Calculated results with some random noise added

Task: estimate the approximate HSE06 result for a complex of substitutional Y on the Hf sublattice and Zr on the Hf site in baddeleyite-type HfO2.
Answer: binding energy at E_F = the conduction band's bottom 0.11 eV